Estimated by a model fitted to DFT

[surrogate HSE06] wurtzite AlN, complex of a Sn_Al substitution and a nitrogen vacancy: binding energy (positive if they attract) (Fermi level at mid-gap) = 0.47 eV
[surrogate HSE06] bixbyite In2O3, Ge_In-N_i pair (remark: shallow levels aren't counted): position of the +2/+1 level above the VBM = 1.64 eV
[ML-predicted HSE06] 4H-SiC [P63mc], N interstitial directly beside Be substituting for C: binding energy (positive if they attract) (Be_C(-2) + N_i(0) → Be_C–N_i(-2)) = 0.63 eV
[ML-HSE06] diamond cubic Si [Fd-3m], single Al atom replacing Si paired with the Si vacancy at nearest-neighbour distance (remark: shallow levels aren't counted): transition level above valence band (+1/0) = 0.21 eV
[surrogate HSE06] SiGe, ordered as zinc blende (the real alloy is random), complex of B substituting for Ge and Mg in place of one Si atom: fixed-charge binding energy for B_Ge(-1) + Mg_Si(0) + h⁺ → B_Ge–Mg_Si(0) = 0.47 eV
[estimated HSE06] θ-Al2O3, interstitial Lu atom in the +1 charge state: activation energy for migration = 1.73 eV
[ML-estimated HSE06] monoclinic HfO2 [P21/c], nearest-neighbor pair of Re substituting for Hf and N replacing an O atom: defect-pair binding energy for N_O(-1) + Re_Hf(-1) → N_O–Re_Hf(-2) = 0 eV
[estimated r2SCAN] SnO2 [P42/mnm], mobile interstitial C [+2], rutile: migration barrier = 1.3 eV
[estimated HSE06] Cu2O [Pn-3m], interstitially diffusing Mo in the +2 charge state, cuprite: migration barrier = 0.88 eV
[ML-predicted r2SCAN] CaF2 [Fm-3m], Si_Ca–V_Ca complex, q = 0, fluorite-type: long-range migration barrier = 2.02 eV
[estimated HSE06] hexagonal La2O3, Al on La's site next to Ga on La's site (remark: shallow levels aren't counted): ε(0/-2) − E_V = 4.35 eV
[ML-predicted HSE06] h-BN [P63/mmc], Y at a B site next to a B vacancy: binding energy when E_F lies at mid-gap = 2.88 eV
[ML-predicted HSE06] α-GaN, Ca on Ga's site next to Cl on N's site: binding energy, neutral complex from neutral partners = 3.71 eV
[ML-r2SCAN] ZnTe, F interstitial with charge +1, zinc-blende: migration barrier = 0.77 eV
[ML-estimated HSE06] α-quartz SiO2 [P3221], Ge on Si's site next to Si on O's site (remark: shallow levels aren't counted): 0/-1 transition level relative to the CBM (downward) = 2.77 eV
[estimated HSE06] zinc-blende ZnS, In on the Zn sublattice adjacent to C at a site normally held by S (remark: shallow levels aren't counted): thermodynamic charge transition level (+1/0) from the valence band = 0.52 eV